Surrogate-model predictions

monoclinic HfO2, Lu on Hf's site next to Se on O's site by surrogate HSE06 → pair binding energy at total charge -1 0.16 eV
silicon, Ge on Si's site next to Pd on Si's site by estimated HSE06 → pair binding energy (Ge_Si(0) + Pd_Si(0) → Ge_Si–Pd_Si(0)) 0.1 eV
monoclinic ZrO2, first-neighbour pair formed by O at an interstitial site and one Cu atom in an interstitial position by ML-predicted HSE06 → binding energy with the Fermi level at mid-gap 1.05 eV
alpha-quartz SiO2 [P3221], Mg on Si's site next to Sc on Si's site by surrogate HSE06 → complex binding energy, Mg_Si(+1) + Sc_Si(0) → Mg_Si–Sc_Si(+1) 2.01 eV
wurtzite AlN, B_Al-Mn_Al pair by estimated HSE06 → pair binding energy at total charge +2 0.45 eV
rhombohedral LaAlO3 [R-3c], Ti at a site normally held by La and the La interstitial side by side by estimated HSE06 → binding energy of the neutral pair 2.72 eV
cubic BN, Br at a site normally held by N immediately neighbouring substitutional Ga on the B site by ML-estimated HSE06 → charge-conserving binding energy for Br_N(0) + Ga_B(-1) → Br_N–Ga_B(-1) 1.41 eV
zinc-blende CdTe, nearest-neighbour configuration of the Na_Cd substitutional defect and the K_Cd substitutional defect by ML-estimated HSE06 → energy gain upon K_Cd(-1) + Na_Cd(-1) + 2 h⁺ → K_Cd–Na_Cd(0) 0.08 eV
β-Si3N4, substitutional Ga on the Si sublattice next to substitutional I on the N sublattice by ML-predicted HSE06 → binding energy of the complex formed via Ga_Si(-1) + I_N(0) → Ga_Si–I_N(-1) 0.52 eV
zinc-blende InP, Ag_In substitution paired with a Ti atom occupying an In site by estimated HSE06 → binding energy, neutral complex from neutral partners 1.19 eV
cubic Y2O3 [Ia-3], As on O's site next to C on O's site by ML-estimated HSE06 → pair binding energy (As_O(+1) + C_O(+6) → As_O–C_O(+7)) 0.25 eV
zinc-blende SiGe [F-43m], B_Ge-Sc_Si complex, an ordered alloy by estimated HSE06 → binding energy (positive if they attract) (Fermi level at mid-gap) -0.04 eV
wurtzite GaN, interstitial N atom immediately neighbouring a single Ni interstitial by estimated HSE06 → binding energy associated with N_i(-1) + Ni_i(0) → N_i–Ni_i(-1) 0.97 eV
α-Al2O3, vacancy on the O sublattice and O substituting for Al side by side by surrogate HSE06 → fixed-charge binding energy for O_Al(-4) + v_O(-1) → O_Al–v_O(-5) 1.94 eV
β-Ga2O3 [C2/m], Ag on Ga's site next to interstitial H by surrogate HSE06 → binding energy evaluated at the conduction band's bottom 1.37 eV
bixbyite In2O3, C-on-O substitution immediately neighbouring S on the O sublattice by ML-estimated HSE06 → binding energy for all-neutral constituents 0.86 eV
germanium, P at a site normally held by Ge adjacent to the N_i defect by ML-HSE06 → energy released by the reaction P_Ge(+1) + N_i(-1) → P_Ge–N_i(0) 0.91 eV
4H-SiC, complex of a Se_C substitution and a V_C vacancy by estimated HSE06 → binding energy of the +3 complex 0.04 eV
zinc-blende GaP, complex of a boron atom occupying a gallium site and antimony replacing a gallium atom by surrogate HSE06 → charge-conserving binding energy for B_Ga(0) + Sb_Ga(0) → B_Ga–Sb_Ga(0) 0.26 eV
quartz-type GeO2, interstitial F adjacent to substitutional Y on the Ge site by ML-predicted HSE06 → binding energy (Fermi level at the host's own trapped hole's level) 0.56 eV
HfZrO4 [Pc], C in place of one O atom paired with Ge on the Zr site, an ordered alloy by ML-predicted HSE06 → defect-pair binding energy for C_O(-2) + Ge_Zr(-1) → C_O–Ge_Zr(-3) 0.36 eV
cubic diamond (C), N_C substitutional defect next to the O-on-C substitution by ML-estimated HSE06 → complex binding energy for total charge +1 2.51 eV
MgO [Fm-3m], Zn on Mg's site next to interstitial vanadium (V, which isn't a vacancy) by surrogate DFT-HSE06 → binding energy (positive if they attract) (Fermi level at mid-gap) 0.44 eV